Machine-learning estimates for possibly hypothetical materials

formula & symmetry & method & remark & result \\
\hline
Hf₃Sn & No. 221 & ML-DFT-r2SCAN & - & reflectance (650 nm) 56 % \\
amorphous Sn41As31Si20Zr8 oxide & - & ML-r2SCAN+rVV10 & a learned potential made the glass & mean bond length 1.91 Å \\